Surrogate-model predictions

tetragonal MoSi₂(001) grown on A15 W(100) was studied in ML-estimated r²SCAN+rVV10, where its ideal work of separation (W_sep) equals 5.05 J m⁻².
Fm-3m RbCl(100) on F-43m AlP(110) was studied in ML-estimated r²SCAN+rVV10, where its ideal work of separation (W_sep) equals 0.3 J m⁻².